Output of a DFT surrogate for materials that may not exist (not first-principles results):

## tetragonal Ag5(PO4)Se (P4/nmm)
ML-r2SCAN results
remark: without LO-TO splitting
highest Γ-point phonon frequency: 1006 cm⁻¹

## monoclinic Cu3NbO4 (C2/c)
ML-r2SCAN results
remark: without LO-TO splitting
highest Γ-point phonon frequency: 796 cm⁻¹

## cubic CdIn2S4 (Fd-3m)
ML-r2SCAN results
remark: without LO-TO splitting
highest Γ-point phonon frequency: 338 cm⁻¹

## tetragonal Sc5Te4 (I4/m)
ML-r2SCAN results
remark: without LO-TO splitting
highest Γ-point phonon frequency: 240 cm⁻¹

## cubic Mn4Sn13Si4 (F-43m)
ML-r2SCAN results
remark: without LO-TO splitting
highest Γ-point phonon frequency: 327 cm⁻¹

## monoclinic CsRb3Bi2O5 (Cm)
ML-PBE0 results
remark: without LO-TO splitting
highest Γ-point phonon frequency: 651 cm⁻¹

## orthorhombic La2Al2CoGeO9 (Pnma)
ML-r2SCAN results
remark: without LO-TO splitting
highest Γ-point phonon frequency: 805 cm⁻¹

## monoclinic Mg28Fe8Se27O9 (P21/c)
ML-r²SCAN+U results
remark: without LO-TO splitting
highest Γ-point phonon frequency: 533 cm⁻¹